These calculated values have been blurred a little, so none is exact

formula & space group & system & functional & remark & result \\
\hline
InGaZnO$_{4}$ & P2/m, monoclinic & gallium vacancy, compositionally ordered alloy & approximate hybrid DFT (HSE06) & the host may rearrange around v_Ga(0); v_Ga can rearrange into a lower defect & (0/3-) thermodynamic transition level above the valence band edge 1.54 eV \\
cubic Sc$_{2}$O$_{3}$ & Ia-3, cubic & complex formed by an oxygen vacancy and an oxygen vacancy & approximate hybrid DFT (HSE06) & - & (+/0) thermodynamic transition level above the valence band edge 4.52 eV \\
hafnon (HfSiO$_{4}$) & - & complex formed by an oxygen vacancy and a silicon vacancy & approximate hybrid DFT (HSE06) & v_O–v_Si can rearrange into a lower defect & (2-/3-) thermodynamic transition level above the valence band edge 6.02 eV \\
wurtzite GaN & P63mc & O on N's site next to a vacancy of N & approximate hybrid DFT (HSE06) & - & (4+/2+) thermodynamic transition level above the valence band edge 0.06 eV \\
monoclinic ZrO2 & P21/c & interstitial F & approximate hybrid DFT (HSE06) & the host may rearrange around F_i(0); F_i can rearrange into a lower defect & acceptor ionization energy (0/-) 0.73 eV \\
beta-Si3N4 & P63/m & Zr on Si's site & approximate hybrid DFT (HSE06) & - & acceptor ionization energy (0/-) 4.37 eV \\
wurtzite AlN & P63mc & Ca on Al's site next to Mg on Al's site & approximate hybrid DFT (HSE06) & - & (-/2-) thermodynamic transition level above the valence band edge 1.56 eV \\
alpha-quartz SiO2 & P3221 & Mg on Si's site next to interstitial H & approximate hybrid DFT (HSE06) & the host may rearrange around Mg_Si–H_i(+2); the host may rearrange around Mg_Si–H_i(+1) & (2+/+) thermodynamic transition level above the valence band edge 0.45 eV \\
diamond cubic Si & Fd-3m, cubic & complex formed by substitutional gallium and substitutional gallium & approximate hybrid DFT (HSE06) & - & acceptor ionization energy (0/-) 0.39 eV \\
θ-Al$_{2}$O$_{3}$ & C2/m, monoclinic & hafnium dopant on an aluminum site & approximate hybrid DFT (HSE06) & - & (+/0) thermodynamic transition level above the valence band edge 5.63 eV \\
ZnTe & F-43m & Cl on Te's site next to a vacancy of Zn & approximate hybrid DFT (HSE06) & - & (+/0) thermodynamic transition level above the valence band edge 0.63 eV \\
4H-SiC & P63mc & Ti on Si's site next to a vacancy of Si & approximate hybrid DFT (HSE06) & Ti_Si–v_Si(+1) can rearrange into a lower defect; Ti_Si–v_Si(0) can rearrange into a lower defect; Ti_Si–v_Si can rearrange into a lower defect & (+/0) thermodynamic transition level above the valence band edge -0.2 eV \\
HfZrO4 & Pc & C on O's site next to F on O's site, an ordered alloy & approximate hybrid DFT (HSE06) & - & (2-/3-) thermodynamic transition level above the valence band edge 5.33 eV \\
ferroelectric orthorhombic HfO$_{2}$ & - & complex formed by a carbon dopant on an oxygen site and a silicon dopant on a hafnium site & approximate hybrid DFT (HSE06) & the host may rearrange around C_O–Si_Hf(+6); C_O–Si_Hf(+6) may not be converged & (6+/4+) thermodynamic transition level above the valence band edge 2.11 eV \\
beta-Ga$_{2}$O$_{3}$ & - & complex formed by a sulfur dopant on an oxygen site and interstitial hydrogen & approximate hybrid DFT (HSE06) & S_O–H_i(+5) may not be converged; the host may rearrange around S_O–H_i(+5) & (5+/3+) thermodynamic transition level above the valence band edge 0.55 eV \\
bixbyite Y$_{2}$O$_{3}$ & - & complex formed by a germanium dopant on an yttrium site and a nitrogen dopant on an oxygen site & approximate hybrid DFT (HSE06) & - & (4+/3+) thermodynamic transition level above the valence band edge 1.1 eV \\
zinc-blende InP & - & complex formed by an oxygen dopant on a phosphorus site and an indium vacancy & approximate hybrid DFT (HSE06) & O_P–v_In(+4) can rearrange into a lower defect; the host may rearrange around O_P–v_In(+4); O_P–v_In(+2) can rearrange into a lower defect; O_P–v_In can rearrange into a lower defect; the host may rearrange around O_P–v_In(+2); at or just beyond a band edge in HSE06 & (4+/2+) thermodynamic transition level above the valence band edge 0.07 eV \\